Machine-learning estimates for materials that may not exist.

formula & space group & theory & incompressibility [GPa] \\
\hline
trigonal Sc-Bi-Sn compound Sc$_{3}$Bi$_{2}$Sn & P-3m1 & ML-r²SCAN & 65 \\
tetragonal hafnium platinum tin antimonide Hf$_{7}$Pt$_{8}$Sn$_{4}$Sb$_{4}$ & I-4m2 & ML-r2SCAN+rVV10 & 144 \\
orthorhombic barium strontium manganese oxide BaSrMn$_{2}$O$_{5}$ & Pbam & ML-r2SCAN+U & 122 \\
rhombohedral manganese cobalt gallium germanide Mn$_{2}$Co$_{4}$GaGe & R-3m & ML-r²SCAN & 201 \\
orthorhombic Mg$_{5}$Nd$_{3}$Rh$_{3}$Si$_{7}$ & Amm2 & ML-r²SCAN & 96 \\
monoclinic sodium iron oxide Na$_{2}$Fe$_{3}$O$_{5}$ & C2/m & ML-r2SCAN+U & 135 \\
monoclinic Ca-Cu-Zn compound Ca$_{3}$CuZn$_{3}$ & C2/m & ML-r²SCAN & 40 \\
tetragonal Au$_{2}$La$_{6}$NO & P4/mmm & ML-r2SCAN+rVV10 & 80 \\
monoclinic copper chromium fluoride CuCrF$_{5}$ & C2/c & ML-r2SCAN+U & 81 \\
monoclinic Al$_{3}$CaMgPSi$_{3}$Sr & Pm & ML-r²SCAN & 63 \\
hexagonal bismuth iron aluminum sulfide Bi$_{3}$FeAlS$_{7}$ & P6$_{3}$ & ML-r²SCAN & 36 \\
tetragonal GePt$_{4}$Sr$_{2}$Te$_{2}$ & I422 & ML-r²SCAN & 81 \\